These calculated values have been blurred a little, so none is exact.

The entry for diffusion of Ag-site Zn via Ag vacancies in cubic metallic silver (#225, fcc) records the approximate DFT-r2SCAN vacancy formation energy as about 1.22 eV.
For a system consisting of Au migration by the vacancy mechanism in Mo (Im-3m, bcc, on Mo's site, paired with a vacancy of Mo), the approximate DFT-r2SCAN vacancy formation energy is 2.9 eV.
With approximate DFT-r2SCAN, the vacancy formation energy for diffusion of Ru-site Zn via Ru vacancies in hexagonal elemental ruthenium (#194, hcp) is about 2.76 eV.
Approximate DFT-r2SCAN predicts the vacancy formation energy for diffusion of Pt-site Mn via Pt vacancies in cubic platinum (#225, fcc) (remark: In r2SCAN the guest polarises the host, so that the supercell has 16 Bohr magnetons at the lowest form, and 8 at the saddle) to be 1.28 eV.
Using approximate DFT-r2SCAN, we find that the vacancy formation energy for diffusion of W-site Zn via W vacancies in cubic wolfram (#229, bcc) is 3.8 eV.
Our approximate DFT-r2SCAN estimate of the vacancy formation energy for diffusion of Ru-site Zr via Ru vacancies in hexagonal elemental ruthenium (#194, hcp) is 2.7 eV.
Checked the approximate DFT-r2SCAN vacancy formation energy for diffusion of Nb-site Re via Nb vacancies in cubic columbium (#229, bcc) and got about 2.72 eV.
Based on approximate DFT-r2SCAN, the vacancy formation energy for Pt migration by the vacancy mechanism in Ru (P63/mmc, hcp, on Ru's site, paired with a vacancy of Ru) is estimated at 2.84 eV.
